Approximate values from a learned model for real and hypothetical materials.

We ran ML-r2SCAN+rVV10 on a-Ge54H46 (2.301 g/cc) (remark: a learned potential made the glass) and found that its Young's modulus (Y) is 94 GPa. When CuCd2AlSe4 in I-42m (at 300 K) is calculated with ML-r2SCAN+rVV10, the κ_lat without phonon-isotope scattering is 3.5 W m⁻¹ K⁻¹. When Li6Co2O7 in P-1 is calculated with ML-r2SCAN+U, the CBM effective mass is 6.1 m0. When a Ru2B3 contact to zinc telluride (001) is calculated with ML-r²SCAN, the interfacial energy is 1.38 J m⁻².